Estimates, from a fitted model

For each compound: ML-estimated zero-frequency dielectric constant; ML-estimated melting point [K]; ML-estimated θ_D [K]; ML-estimated bandgap [eV]
Al6Mn4O13: 8.9 2100 683 5.0
CuZnNaAsS5: 9.9 850 264 1.9
BiInTl6O12: 27.3 1300 267 2.1
Al2As2PtO10: 6.4 1300 403 3.1
TaBa5P3O15 (space group P-3m1, no. 164): 11.4 1900 349 4.8
K2SBr4: 6.8 580 140 2.4
Ba2YTa0.4Nb0.6Ce0.016O6.032: 40.5 2600 444 3.9
Ba1.8PrCu3Sn0.2O6.92: 17.7 1600 384 1.4
FeEuBaO4: 21.1 1900 364 2.5
SrSn0.3Hf0.7O3: 21.5 2500 470 5.1
CaZnGeO4: 10.0 1600 367 4.9
PrSr4B3O10: 11.1 1800 401 5.7
NaAgTeO4: 9.3 970 291 2.5
ZnCsF3: 8.3 990 272 7.7
NiCsO3: 8.0 1000 218 1.3
MgSnO2: 11.3 1400 356 2.6
Zn2Ge (space group Fm-3m, no. 225): 21.5 790 313 0.71
VSrSbO5: 11.1 1600 382 1.9
Ru2Pr6S7O6: 17.3 1700 312 0.9
IrBr4: 5.5 510 117 1.1
CaW0.96Mo0.04O4: 10.6 1700 340 4.7
Ba1.4Sr0.6EuNbO6: 37.2 2200 378 3.7
Hf0.7O3SrTi0.3: 48.2 2600 484 3.8
Na2Te3Pt3O16: 10.0 1200 357 2.2